Machine-learning estimates, not calculations

ML-estimated HSE06 run on zircon, ZrSiO4, Ba_Zr-Cu_Si pair (remark: shallow levels aren't counted) finished: 0/-1 level, VBM-referenced = 1.48 eV
ML-estimated HSE06 run on wurtzite ZnO, Li on Zn's site next to interstitial Fe (remark: shallow levels aren't counted) finished: transition level below conduction band (+2/+1) = 1.56 eV
surrogate HSE06 run on polar orthorhombic HfO2, nearest-neighbor pair of tungsten in place of one hafnium atom and a scandium atom occupying a hafnium site finished: binding energy (positive if they attract) (Sc_Hf(-1) + W_Hf(-1) → Sc_Hf–W_Hf(-2)) = -0.08 eV
ML-estimated HSE06 run on HfSiO4, 0 state of the interstitial W atom, zircon-type finished: hopping barrier for long-range diffusion = 1.21 eV